Estimated by a model fitted to DFT

3C-SiC [F-43m], C on Si's site next to F on Si's site by ML-estimated HSE06 => binding energy (positive if they attract) (C_Si(0) + F_Si(+2) → C_Si–F_Si(+2)) 1.06 eV
monoclinic HfO2 [P21/c], I on O's site next to interstitial Cu by ML-HSE06 => binding energy (positive if they attract) (between neutral defects) 1.59 eV
monoclinic ZrO2 [P21/c], Cl on O's site next to In on Zr's site by ML-HSE06 => binding energy (positive if they attract) (between neutral defects) 5.14 eV
quartz-type germania, (Cd<sub>Ge</sub> + V<sub>O</sub>) complex by ML-predicted HSE06 (remark: shallow levels aren't counted) => transition level above valence band (+2/+1) 0.72 eV
cubic germanium [Fd-3m], diffusion of Ge-site vanadium via Ge vacancies, diamond-cubic, 2- charge state by ML-predicted r2SCAN => migration barrier 1.18 eV
α-quartz silica [P3<sub>2</sub>21], (N<sub>O</sub> + Re<sub>Si</sub>) complex by ML-predicted HSE06 => binding energy (positive if they attract) (Fermi level at mid-gap) 2.49 eV
bixbyite In2O3 [Ia-3], Ca on In's site next to W on In's site by ML-HSE06 => binding energy (positive if they attract) (Ca_In(-1) + W_In(+3) → Ca_In–W_In(+2)) 1.35 eV
hexagonal gallium nitride, (C<sub>i</sub> + O<sub>i</sub>) complex by ML-HSE06 => binding energy (positive if they attract) (C_i(+2) + O_i(0) → C_i–O_i(+2)) 1.84 eV
cubic carbon [Fd-3m], (C<sub>i</sub> + Cl<sub>i</sub>) complex by surrogate HSE06 (remark: shallow levels aren't counted) => transition level above valence band (0/-1) 3.82 eV
β-silicon nitride [P6<sub>3</sub>/m], (As<sub>N</sub> + Nb<sub>Si</sub>) complex by ML-predicted HSE06 => binding energy (positive if they attract) (As_N(+1) + Nb_Si(+1) → As_N–Nb_Si(+2)) -0.11 eV
θ-Al2O3 [C2/m], Ba on Al's site next to a vacancy of O by surrogate HSE06 (remark: shallow levels aren't counted) => transition level above valence band (+1/-1) 4.45 eV
diamond cubic silicon [Fd-3m], (As<sub>Si</sub> + B<sub>Si</sub>) complex by ML-estimated HSE06 => binding energy (positive if they attract) (Fermi level at mid-gap) 0.37 eV